formula	space group	theory	remark	ω_max(Γ) [1/cm]
LiLa(IO3)4	P-1, triclinic	ML-r2SCAN+rVV10	without LO-TO splitting	840
Li6TaNbTe8	P-4m2, tetragonal	ML-DFT-r2SCAN	without LO-TO splitting	369
Cu3ZnScTe4	P-43m, cubic	ML-DFT-r2SCAN	without LO-TO splitting	256
SrAl2As2O7	R32	ML-r2SCANh	without LO-TO splitting	1033
AcAlN2	P21/c	ML-DFT-r2SCAN	without LO-TO splitting	777
CaNiAg2	Cmcm, orthorhombic	ML-DFT-r2SCAN	without LO-TO splitting	222
Mg30MnNiO32	Pmmm, orthorhombic	ML-r2SCAN+U	without LO-TO splitting	635
CdBr2	I-43m, cubic	ML-PBE0	without LO-TO splitting	168
Y2MnBiO7	Imma, orthorhombic	ML-r2SCAN+U	without LO-TO splitting	671
CsLiCdP2O7	Pmc21, orthorhombic	ML-DFT-r2SCAN	without LO-TO splitting	1202
Ca2WTeO8	I-4, tetragonal	ML-DFT-r2SCAN	without LO-TO splitting	874
Nb4Co5Sb5	I-4, tetragonal	ML-DFT-r2SCAN	without LO-TO splitting	289
CdCuSeS3	P-1	ML-DFT-r2SCAN	without LO-TO splitting	396
Ca15La4Au6O30	I4/mmm, tetragonal	ML-DFT-r2SCAN	without LO-TO splitting	649
LiNb3In2O11	R3c	ML-DFT-r2SCAN	without LO-TO splitting	871
Ti2Si2PbO9	Pbcm, orthorhombic	ML-r2SCAN+U	without LO-TO splitting	1107
Cu3Zn2O5	P42/mmc, tetragonal	ML-DFT-r2SCAN	without LO-TO splitting	637
Rb2PtH4	P42/mnm	ML-DFT-r2SCAN	without LO-TO splitting	2055
Sb2SeBr4	P1, triclinic	ML-r2SCAN+rVV10	without LO-TO splitting	243
RbLuI3Cl	C2/c	ML-r2SCAN+rVV10	without LO-TO splitting	229
Gd2Sr6H4O8S2·2H2O	P-1, triclinic	ML-r2SCAN+rVV10	without LO-TO splitting	3719
Cs4NaNp3O12	I4/mmm, tetragonal	ML-r2SCAN+U	without LO-TO splitting	741
Tl3Fe6B7C3O26	Cm, monoclinic	ML-r2SCAN+U	without LO-TO splitting	1828
Zr2CoCuSn2	P-4m2, tetragonal	ML-DFT-r2SCAN	without LO-TO splitting	235
Li2Sn(OH)6·2H2O	P21/c, monoclinic	ML-r2SCAN+rVV10	without LO-TO splitting	3583
Ba4CuAg3	Pmm2	ML-DFT-r2SCAN	without LO-TO splitting	124
Ni2HfO4	P4/nmm	ML-r2SCAN+U	without LO-TO splitting	724
BiBO3	Pna21, orthorhombic	ML-DFT-r2SCAN	without LO-TO splitting	1327
Cs4InSn2Ge2Br13	P2/c, monoclinic	ML-r2SCAN+rVV10	without LO-TO splitting	190
CuRh2S4	Fd-3m	ML-DFT-r2SCAN	without LO-TO splitting	382
KTl2PaS4	P2/m	ML-r2SCAN+rVV10	without LO-TO splitting	311
Ba2Gd6Mg3Si3O20	C2, monoclinic	ML-r2SCAN+rVV10	without LO-TO splitting	955